Compound, Symmetry, Case, Method, Remark, Result
Al4CuRh2Au, Amm2, -, ML-r²SCAN+rVV10, -, shear modulus μ 65 GPa
Ni29Ir2O32, C2/m, -, ML-r²SCAN+U, -, incompressibility 208 GPa
CuAlCr4S8, "F-43m, No. 216", -, ML-HSE, -, high-frequency dielectric constant 7.8
RbThSe2Cl, "P21/m, No. 11", -, ML-r²SCAN+rVV10, -, electron effective mass 1.9 m_0
crystalline Hf3TiN4/amorphous HfSiO4 interface, -, -, ML-r²SCAN, a learned potential made the glass, unrelaxed interfacial separation energy per unit area 0.9 J/m2
P-3m1 CaI2(0001) on Cmcm Gd3NbO7(111), -, -, ML-r²SCAN+rVV10 with HSE06 band edges, 4f levels left out, valence band discontinuity ΔE_v (positive if higher in CaI2) -0.4 eV
glassy Si-Sr-O (cation ratio Si:Sr = 96:4), -, -, ML-r²SCAN, a learned potential made the glass, formation energy per atom -2.9 eV atom⁻¹
Pnma LaGaO3(100) on Ia-3 In2O3(100), -, -, ML-r²SCAN+rVV10, this method failed a lab check, interfacial work of separation 1.8 J/m2
Y2Mo2O9 (10-2) surface, "P21/c, No. 14", -, ML-r²SCAN+U, -, surface energy per unit area 0.6 J/m2
"glassy Se-As-Ge-Si (20 at.% As, 10 at.% Ge and 8 at.% Si, balance Se)", -, -, ML-r²SCAN+D3, a learned potential made the glass, formation energy per atom -0.2 eV atom⁻¹
CoAl(110) on SiO2(111) (α-cristobalite structure), -, -, ML-r²SCAN+rVV10, this method failed a lab check, interfacial work of separation 0.7 J/m2
HfTi2N4, "P-1, No. 2", -, ML-r²SCAN, -, electronic contribution to the dielectric constant from r2SCAN 12
C11H15N3O2, "C2/c, No. 15", -, ML-rev-vdW-DF2, -, predicted energy gap 2.9 eV
ordered Ge0.5Sn0.5S2, "I-4, No. 82", "vacancy on the Ge sublattice (V_Ge), in the growth regime where the defect forms most readily", ML-r²SCAN with HSE06 band edges, further charges may be stable, energy of defect formation with the Fermi level at the gap centre 1.7 eV
C13H9BF2O2S, Cc, -, ML-r²SCAN+rVV10, -, electron effective mass 5 m_0
F solute in Co at 400 K, -, -, ML-r²SCAN, -, grain boundary segregation free energy -1.3 eV